Predictions of a model fitted to DFT for possibly hypothetical materials (not simulated directly).

We ran ML-r2SCAN on the Cr3Co5 (201) surface (Cmmm, No. 65) and found that its workfunction is 4.66 eV. We ran ML-r2SCAN on the Y3HgVS7 (11-20) surface (P6_3, No. 173) (from the bulk band edges) and found that its ionization potential is 4.31 eV. We ran ML-r2SCAN on the ZnFe6Co2Ge2 (111) surface (P4/mmm, No. 123) and found that its γ_surf is 1.88 J m⁻². When a dilute Y solute in Nb (Im-3m) is calculated with ML-r2SCAN, the solution energy relative to the elemental solute is 1.49 eV. We ran ML-r2SCAN+rVV10 with HSE06 band edges on interstitial H in AgCdInSe3 (Cm) (remark: further charges may be stable) and found that its E(+/0) - E_VBM is 0.72 eV. When C2H4N4O3Te (P2_1/c, No. 14) is calculated with ML-r2SCAN+rVV10, the formation energy is -0.32 eV atom⁻¹. We ran ML-r2SCAN with HSE06 band edges on the Hf vacancy in ferroelectric orthorhombic hafnium oxide (growth conditions giving the lowest defect formation energy) (remark: further charges may be stable) and found that its defect formation energy E^f for a mid-gap Fermi level is 1.64 eV. We ran ML-r2SCAN on ScRhBi2 (Cmcm) and found that its estimated E_g is 0.00 eV. When SnSiSe3 (P21/m) is calculated with ML-r2SCAN, the static dielectric constant ε_0 is 17.4. When Li on the Tl site in Li2TlBi3S6 (C2/m, No. 12) (growth conditions giving the lowest defect formation energy) is calculated with ML-r2SCAN+rVV10 with HSE06 band edges (remark: further charges may be stable), the defect formation energy E^f for a mid-gap Fermi level is 0.14 eV. When largely disordered Zr3Ba deposited on a-HfSiO4 is calculated with ML-r2SCAN (remark: a learned potential made the glass; this method failed a lab check), the effective work function is 3.56 eV. When TlCuPSe3 (P21/c) is calculated with ML-r2SCAN+rVV10, the effective mass of holes is 2.11 m_0. When Fe on Cu's site in KCuS (Pnma) is calculated with ML-HSE06 (remark: further charges may be stable), the E(+/0) - E_VBM is 1.01 eV. When ScIrO4 (Cmmm, No. 65) is calculated with ML-r2SCAN+U, the incompressibility is 208 GPa. When the Rh4GaAl3 (001) surface (Pmmm, No. 47) is calculated with an ML model of the study of adsorption in HSE06+D4 (starting from r2SCAN's structures), the ΔE_F* (HSE06+D4) is -0.83 eV. We ran ML-r2SCAN on lanthanum oxyfluoride (P4/nmm, No. 129) and found that its mean linear CTE at room temperature is 12.1 ×10⁻⁶ K⁻¹.